Neural-network predictions for possibly hypothetical materials (not calculations):

Compound & Space group & System & Functional & Remark & Result \\
\hline
fluorite-type ceria(111) covered by nickel(111) & - & - & ML-r2SCAN+rVV10 with HSE06 band edges & - & n-type Schottky barrier 0.81 eV \\
GeIn$_4$S$_8$ & F$\bar{4}$3m, no. 216 & - & ML-DFT-r2SCAN & - & electron effective mass 0.153 m₀ \\
BaMgSi$_2$HgPd$_2$ & C2, no. 5 & - & ML-DFT-r2SCAN & - & estimated energy band gap 0.00 eV \\
Hf$_2$Sc$_2$YC$_3$N$_2$ & P$\bar{6}$m2, no. 187 & - & ML-DFT-r2SCAN & - & formation energy from the elements -1.25 eV per atom \\
CoTc$_2$Hg$_4$Pt$_6$Rh$_3$ & P$\bar{1}$, no. 2 & - & ML-r2SCAN+rVV10 & - & formation energy from the elements -0.05 eV per atom \\
(VO)$_3$(NbO$_4$)$_2$·2H$_2$O & P$\bar{1}$, no. 2 & - & ML-DFT-HSE06 & - & estimated energy band gap 2.24 eV \\
IrTeI & P21/m & - & ML-r2SCAN+rVV10 and HSE06 & - & static ε$_r$ 12.7 \\
a-Ge$_{0.8}$Sc$_{0.2}$O$_{1.9}$–Si$_3$Ge interface & - & - & ML-r2SCAN with hybrid band edges & a learned potential made the glass; this method failed a lab check & electron injection barrier 0.86 eV \\
ZrTi$_{13}$Ga$_2$Ge$_2$Bi$_2$Sb$_2$ & R$\bar{3}$m, no. 166 & - & ML-DFT-r2SCAN & - & G-modulus 68 GPa \\
calcium molybdate (001) [I4$_1$/a] on a RbDyS$_2$(11$\bar{2}$0) [R$\bar{3}$m] substrate & - & - & ML-r2SCAN+rVV10 & this method failed a lab check & interfacial work of separation 0.60 J m-2 \\
Sr2CaP2 & Ibam & Na on Ca's site, in the growth that favours it most & ML-r2SCAN+rVV10 with HSE06 band edges & further charges may be stable & defect formation energy E^f for a mid-gap Fermi level 0.21 eV \\
C16H16O14U & P-1 & - & ML-r2SCAN+rVV10 & - & estimated energy band gap 2.34 eV \\
Sr4DyF10 & #139 & - & ML-DFT-r2SCAN & - & formation energy from the elements -3.92 eV per atom \\
Ca$_3$Y$_2$Sb$_4$ & P4$_1$2$_1$2, no. 92 & 300 K & ML-DFT-r2SCAN & - & k$_L$ (no isotope scattering) 1.68 W/(m·K) \\
Y2Al9Ge2MoRu5 & Pnma & - & ML-DFT-r2SCAN & - & estimated energy band gap 0.00 eV \\
a-Se$_{0.82}$S$_{0.12}$Hf$_{0.06}$ & - & - & ML-r2SCAN+rVV10 & a learned potential made the glass & mass density 4.19 g cm⁻³ \\
WO2(TeO3) & Cc & - & ML-DFT-r2SCAN & - & electron effective mass 1.77 m₀ \\
alpha-Ca$_2$SiO$_4$ & P$\bar{3}$m1, no. 164 & (11$\bar{2}$1) face & ML-DFT-r2SCAN & - & surface energy 1.14 J m-2 \\
a-Ti$_{0.6}$Hf$_{0.4}$O$_{1.71}$N$_{0.19}$–4H-SiC interface & - & - & ML-r2SCAN with hybrid band edges & a learned potential made the glass; this method failed a lab check & electron injection barrier -0.36 eV \\
Dy2Ge2O7 & P41212 & - & ML-DFT-r2SCAN & - & bulk modulus B$_0$ 147 GPa \\
Hf$_2$TiS$_6$ & C2/m, no. 12 & - & ML-r2SCAN and r2SCAN+rVV10 & - & static ε$_r$ 74 \\
a-Te$_{0.47}$As$_{0.38}$Ge$_{0.08}$Ga$_{0.07}$ & - & - & an ML model of a learned potential & - & mass density 5.17 g cm⁻³ \\
Ca$_3$C$_3$Se & P$\bar{6}$m2, no. 187 & (11$\bar{2}$2) face & ML-DFT-r2SCAN & - & IP 3.12 eV \\
Ga4Fe3Co8Re & P3m1 & (11-20) surface & ML-DFT-r2SCAN & - & workfunction 4.83 eV \\